Estimated by a model fitted to DFT

Rh(001) on ZrN(110) (rock salt structure) was studied in surrogate r2SCAN+rVV10 (remark: this method has passed no lab check, and failed one on pairs that react), where its W_sep equals 4.58 J/m^2.
Within surrogate r2SCAN+rVV10, Fd-3m ZrMo2(100) on Pm-3m SrTiO3(100) (remark: this method failed a lab check: work of separation) is found to have a W_sep of 2.98 J/m^2.
I-4 Zr3Te(110) on R-3m LiPb(11-20) was studied in surrogate r2SCAN+rVV10, where its W_sep equals 2.23 J/m^2.
Fm-3m Au(111) on F-43m GaP(111)A was studied in surrogate r2SCAN+rVV10 (remark: this method failed a lab check: work of separation), where its W_sep equals 1.8 J/m^2.
Within surrogate r2SCAN+rVV10, HoHg(100) on HfIr3(100) is found to have a W_sep of 4.46 J/m^2.
WN(10-12) on monoclinic MoO2(100) was studied in surrogate r2SCAN+rVV10, where its W_sep equals 2.47 J/m^2.
Within surrogate r2SCAN+rVV10, Cu(100) on Ga2Se3(010) (remark: this method failed a lab check: work of separation) is found to have a W_sep of 1.37 J/m^2.
C2/c Ta6S(100) on Pnma ScAlO3(001) was studied in surrogate r2SCAN+rVV10 (remark: this method failed a lab check: work of separation), where its W_sep equals 2.1 J/m^2.